Surrogate-model predictions

Task: estimate the estimated DFT-r2SCAN result for Mo migration by the interstitial mechanism in Ga2O3 (C2/m) (β-phase, charge +3).
Answer: migration barrier 1.35 eV

Q: What does ML-estimated DFT-HSE06 give for diffusion of interstitial vanadium in α-quartz germanium oxide (P3$_{1}$21) (net charge 0)?
A: The migration barrier is 1.1 eV.